Estimates for ideal, clean interfaces

ML-estimated r2SCAN+rVV10 run on fluorite-type PtIn2(111) on an orthorhombic RuB2(001) substrate finished: work of separation = 2.4 J/m²
ML-estimated r2SCAN+rVV10 run on Pm-3m ThRh3(110) on P63/mcm Ti5Si3(10-10) finished: work of separation = 5.4 J/m²